# Predictions of a model fitted to DFT for possibly hypothetical materials

Formula	Space group	System	Functional	Remark	Result
GaN–a-La0.6Ta0.4O1.38N0.35 interface	-	-	ML-r2SCAN with hybrid band edges	a learned potential made the glass; this method failed a lab check	conduction band step from GaN to La0.6Ta0.4O1.38N0.35 1.4 eV
amorphous Si0.31As0.21P0.13Te0.35	-	-	ML-r2SCAN with HSE06's shift	a learned potential made the glass; this method failed a lab check	estimated Tauc band gap 1.0 eV
tetragonal AlCuV	P4/nmm	-	ML-r2SCAN	-	bulk modulus K 142 GPa
monoclinic Cs2F6KLa(010) surface	P21/c	-	ML-r2SCAN	-	surface energy σ 0.3 J/m^2
lithium in copper at 900 K	-	-	ML-r2SCAN	-	segregation free energy at grain boundaries (ΔF_seg) -0.2 eV
YSe on 4H-SiC(000-1)	-	-	ML-r2SCAN with HSE06 band edges	this method failed a lab check	φ_Bn 2.9 eV
MgPd2Ga	I4/mmm	-	ML-r2SCAN	-	estimated electronic band gap 0.0 eV
monoclinic Ba2Se8Ti3(110) surface	C2/m	-	ML-r2SCAN+rVV10	-	ionisation energy 5.0 eV
amorphous silicon aluminum oxynitride (Al/(Si+Al) = 0.04, N/(N+O) = 0.06)	-	-	ML-r2SCAN	a learned potential made the glass	ΔE_form -2.8 eV atom⁻¹
monoclinic O3SSn	P21/m	-	ML-HSE06	-	clamped-ion dielectric permittivity ε(∞) 3.9
tetragonal bismuth(III) oxychloride(001) surface	P4/nmm	-	ML-r2SCAN+D4	-	ionisation energy 7.8 eV
MgIn2SnAs4	I-42m	interstitial I	an ML model of the study of a defect (r2SCAN+rVV10, against HSE06's band edges)	further charges may be stable	defect formation energy at mid-gap under the most favorable growth conditions 3.2 eV